Rh₃Bi₄ScCl₂₄ in #2 by ML-r2SCAN shifted to the HSE06 gap => refractive index extrapolated to infinite wavelength 2.10
GeOSe in #81 by ML-r2SCAN shifted to the HSE06 gap => refractive index extrapolated to infinite wavelength 2.15